# Estimates from a network trained on simulations for possibly hypothetical materials (not first-principles results)

At the ML-r2SCAN+rVV10 level, amorphous Mo88Zr12 oxynitride with 33% N (remark: a learned potential made the glass) shows a Young modulus of 108 GPa.